Estimates for ideal, clean interfaces

film of tetragonal NbAs(103) on tetragonal Pt<sub>2</sub>Si(101) by estimated r2SCAN+rVV10 => work of separation 2.07 J/m²
P63mc MoN(11-20) on P3221 SiO2(10-10) by estimated r2SCAN+rVV10 (remark: this method failed a lab check: work of separation) => work of separation 3.63 J/m²
film of cubic SrZrO<sub>3</sub>(110) on tetragonal Pb<sub>2</sub>ZrTiO<sub>6</sub>(100) [perovskite (110)] by estimated r2SCAN+rVV10 => work of separation 2.97 J/m²
film of orthorhombic CaH<sub>2</sub>(100) on orthorhombic Ca<sub>2</sub>GeO<sub>4</sub>(100) by estimated r2SCAN+rVV10 => work of separation 0.75 J/m²
film of orthorhombic RuB<sub>2</sub>(001) on cubic NaI(100) by estimated r2SCAN+rVV10 (remark: this method failed a lab check: work of separation) => work of separation 1.12 J/m²
film of monoclinic TaTe<sub>2</sub>(20-1) on orthorhombic YScO<sub>3</sub>(110) by estimated r2SCAN+rVV10 (remark: this method failed a lab check: work of separation) => work of separation 0.46 J/m²
film of cubic Pd<sub>3</sub>Sn(100) on rhombohedral Ca<sub>2</sub>AsI(10-14) by estimated r2SCAN+rVV10 (remark: this method failed a lab check: work of separation) => work of separation 1.71 J/m²
Pm-3m BaNbO3(111) on R-3m PtTe(0001) by estimated r2SCAN+rVV10 => work of separation 1.65 J/m²
film of cubic YPt<sub>2</sub>(110) on cubic Cu<sub>3</sub>Au(100) by estimated r2SCAN+rVV10 => work of separation 3.19 J/m²
Pm-3m HoHg(100) on Fm-3m CaO(100) by estimated r2SCAN+rVV10 (remark: this method failed a lab check: work of separation) => work of separation 1.15 J/m²
film of cubic YRh<sub>2</sub>(110) on tetragonal CuGaS<sub>2</sub>(110) by estimated r2SCAN+rVV10 (remark: this method failed a lab check: work of separation) => work of separation 2.1 J/m²
film of cubic Cr(111) on tetragonal AgAlTe<sub>2</sub>(110) by estimated r2SCAN+rVV10 (remark: this method failed a lab check: work of separation) => work of separation 1.83 J/m²
film of cubic TiRu(110) on tetragonal CsAuCl<sub>3</sub>(112) by estimated r2SCAN+rVV10 (remark: this method failed a lab check: work of separation) => work of separation 2.48 J/m²
film of cubic TaN(100) on tetragonal W<sub>5</sub>Si<sub>3</sub>(100) by estimated r2SCAN+rVV10 => work of separation 2.05 J/m²
Re(0001)/RuB<sub>2</sub>(210) by estimated r2SCAN+rVV10 (remark: this method has passed no lab check, and failed one on pairs that react) => work of separation 4.36 J/m²
film of hexagonal Ti<sub>3</sub>Se<sub>4</sub>(10-10) on tetragonal Hf<sub>3</sub>Si<sub>2</sub>(110) by estimated r2SCAN+rVV10 => work of separation 2.86 J/m²